Predictions of a model fitted to DFT for known or invented materials.

Compound, Symmetry, Case, Functional, Result
NaCu5As2S8, No. 6, -, ML-r2SCAN+rVV10, mean lattice thermal conductivity with one isotope of each element at 300 K by the Boltzmann equation in r2SCAN 1.4 W/(m K)
Li2HgMnO4, No. 121, -, ML-r2SCAN+rVV10, mean lattice thermal conductivity with one isotope of each element at 300 K by the Boltzmann equation in r2SCAN 4 W/(m K)
K2InGaSb4, Cc, temperature: 300, ML-r²SCAN, mean lattice thermal conductivity with one isotope of each element at 300 K by the Boltzmann equation in r2SCAN 0.8 W/(m K)
GdCd2AsO6, No. 146, T/K = 300, ML-r²SCAN, isotopically pure lattice thermal conductivity 4 W/(m K)
Sr5Sb2S2, No. 64, T/K = 300, ML-r2SCAN+rVV10, isotopically pure lattice thermal conductivity 1.0 W/(m K)
SrZn2P2, P-3m1, at 300 K, ML-r²SCAN, isotopically pure lattice thermal conductivity 7 W/(m K)
BaSrY2S5, No. 123, temperature: 300, ML-r²SCAN, mean lattice thermal conductivity with one isotope of each element at 300 K by the Boltzmann equation in r2SCAN 2.0 W/(m K)
NiTiO3, No. 148, T/K = 300, ML-r²SCAN, isotopically pure lattice thermal conductivity 12 W/(m K)
FrAlS2, No. 15, -, ML-r²SCAN, mean lattice thermal conductivity with one isotope of each element at 300 K by the Boltzmann equation in r2SCAN 1.6 W/(m K)
Cs6V4W2Se11S4, Fmm2, at 300 K, ML-r2SCAN+rVV10, isotopically pure lattice thermal conductivity 0.5 W/(m K)
Cd3SO2, No. 43, -, ML-r2SCAN+rVV10, mean lattice thermal conductivity with one isotope of each element at 300 K by the Boltzmann equation in r2SCAN 2.5 W/(m K)
SrCaHgSe3, No. 107, temperature: 300, ML-r2SCAN+rVV10, mean lattice thermal conductivity with one isotope of each element at 300 K by the Boltzmann equation in r2SCAN 0.9 W/(m K)
SnGeSe4, No. 144, T/K = 300, ML-r²SCAN, isotopically pure lattice thermal conductivity 1.3 W/(m K)
CdSc2Se4, Fd-3m, -, ML-r²SCAN, mean lattice thermal conductivity with one isotope of each element at 300 K by the Boltzmann equation in r2SCAN 5 W/(m K)
MnSiO4, Pca21, -, ML-r²SCAN, mean lattice thermal conductivity with one isotope of each element at 300 K by the Boltzmann equation in r2SCAN 26 W/(m K)
Na3Zn2P2Se6S4, No. 123, T/K = 300, ML-r²SCAN, isotopically pure lattice thermal conductivity 0.5 W/(m K)
Ba4Al2Cr5Fe2O18, C2/c, temperature: 300, ML-r²SCAN, mean lattice thermal conductivity with one isotope of each element at 300 K by the Boltzmann equation in r2SCAN 2.7 W/(m K)
Ba5ZnGe3Bi2P6, No. 4, -, ML-r²SCAN, mean lattice thermal conductivity with one isotope of each element at 300 K by the Boltzmann equation in r2SCAN 1.0 W/(m K)
MgSeO4, No. 12, T/K = 300, ML-r²SCAN, isotopically pure lattice thermal conductivity 4 W/(m K)
Al3RhSn3Ge3Te6, R-3, temperature: 300, ML-r²SCAN, mean lattice thermal conductivity with one isotope of each element at 300 K by the Boltzmann equation in r2SCAN 4 W/(m K)
Sr3Ho2Cu2ZrO10, No. 12, T/K = 300, ML-r²SCAN, isotopically pure lattice thermal conductivity 2.8 W/(m K)
GeTeSe4, No. 1, T/K = 300, ML-r2SCAN+rVV10, isotopically pure lattice thermal conductivity 1.0 W/(m K)
AgHg2SbS4, No. 1, -, ML-r²SCAN, mean lattice thermal conductivity with one isotope of each element at 300 K by the Boltzmann equation in r2SCAN 0.5 W/(m K)
Na5CuO2S, No. 123, T/K = 300, ML-r²SCAN, isotopically pure lattice thermal conductivity 2.4 W/(m K)